Calculated results with some random noise added

At the approximate hybrid DFT (HSE06) level, the (N(O)–Ge(Y)) defect complex in C-type Y2O3 (remark: Ge_Y–N_O(+5) may not be converged) shows a transition level ε(5+/4+) measured down from the CBM of 5.78 eV.